ML estimates for known or invented materials.

When amorphous Ga8Si3Te73S16 is calculated with ML-r²SCAN+D3 (remark: a learned potential made the glass), the ΔE_f is -0.05 eV/atom.
When CuAu(101) on GaN(11−20) (wurtzite structure) is calculated with ML-r²SCAN+rVV10 with HSE06 band edges, the Schottky barrier Φ_n is 1.45 eV.
When the Hf-Al-Ga-Ni compound Hf2AlGa3Ni8 (#225) is calculated with ML-r2SCAN, the predicted bandgap is 0.00 eV.
We ran ML-HSE06 on the (112) facet of scandium chromium oxide ScCrO4 (#63) (from the bulk band edges) and found that its ionization energy is 7.24 eV.
When the (001) facet of thallium silver sulfide TlAgS (#64) is calculated with ML-r2SCAN, the ionization energy is 4.21 eV.
When Ca3Li3Cs6Br10Cl5 (#14) is calculated with ML-r²SCAN+rVV10, the predicted bandgap is 5.30 eV.
When the O self-interstitial (O_i) in ZnBa2SO6 (#148) (in the growth that favours it most) is calculated with ML-r²SCAN with HSE06 band edges (remark: further charges may be stable), the ΔH_f (E_F = E_VBM + E_g/2) is 3.18 eV.
When tetragonal Bi2O2Te(103) deposited on cubic GaAs(100), fit 2 is calculated with ML-r²SCAN+rVV10 (remark: this method failed a lab check), the work per unit area to separate the interface into two free surfaces is 0.89 J/m2.